Machine-learning estimates, not calculations

ML-estimated hybrid DFT (HSE06) predicts that a La–Mg defect pair (La<sub>Zr</sub>–Mg<sub>Zr</sub>) in ordered Hf<sub>0.5</sub>Zr<sub>0.5</sub>O<sub>2</sub> [Pc] (an ordered alloy) has an association energy for neutral defects (positive = bound) of 1.24 eV.
ML-predicted hybrid DFT (HSE06) predicts that a F–Sc defect pair (F<sub>O</sub>–Sc<sub>In</sub>) in cubic In<sub>2</sub>O<sub>3</sub> has an association energy for E<sub>F</sub> = E<sub>v</sub> + E<sub>g</sub>/2 (positive = bound) of 0.12 eV.
estimated hybrid DFT (HSE06) gives Ca on In's site next to Hf on Zn's site in InGaZnO4 [P2/m] (an ordered alloy) an association energy for neutral defects (positive = bound) of 3.26 eV.
ML-hybrid DFT (HSE06) predicts that a Ca–Na defect pair (Ca<sub>Si</sub>–Na<sub>i</sub>) in alpha-quartz SiO<sub>2</sub> has an association energy for neutral defects (positive = bound) of 6.92 eV.
surrogate hybrid DFT (HSE06) gives a B–Li defect pair (B<sub>C</sub>–Li<sub>i</sub>) in diamond (C) an association energy for neutral defects (positive = bound) of 6.13 eV.
ML-predicted hybrid DFT (HSE06) gives C on Ga's site next to interstitial Fe in wurtzite GaN [P63mc] an association energy for n-type limit, E<sub>F</sub> = E<sub>c</sub> (positive = bound) of 1.57 eV.
estimated hybrid DFT (HSE06) gives a Na–Ni defect pair (Na<sub>Mg</sub>–Ni<sub>i</sub>) in rock-salt MgO an association energy for Na<sub>Mg</sub><sup>-</sup> + Ni<sub>i</sub><sup>+</sup> -> (Na<sub>Mg</sub>-Ni<sub>i</sub>)<sup>0</sup> (positive = bound) of 0.66 eV.
surrogate hybrid DFT (HSE06) gives a S–Sn defect pair (S<sub>O</sub>–Sn<sub>Zn</sub>) in wurtzite ZnO an association energy for S<sub>O</sub><sup>0</sup> + Sn<sub>Zn</sub><sup>2+</sup> -> (S<sub>O</sub>-Sn<sub>Zn</sub>)<sup>2+</sup> (positive = bound) of -0.03 eV.